crystal  symmetry  functional  result
BaAu4Ge2  I4/mcm, no. 140  ML-r2SCAN  ΘD 156 K
Mo3O4S2  P3m1, no. 156  ML-r2SCAN and r2SCAN+rVV10  highest polar longitudinal optical phonon frequency 717 1/cm
NaFr2YCl6  P2_1/c, no. 14  ML-r2SCAN+rVV10  estimated smallest direct gap 5.71 eV
Y6SbSi2S3  C2/m, no. 12  ML-r2SCAN+rVV10  DOS at the Fermi level 0.190 per eV per atom